W (110) bonded to Sr₂TiO₄ (001)
functional: ML-r²SCAN+rVV10 with HSE06 band edges
Schottky barrier to the conduction band: -0.19 eV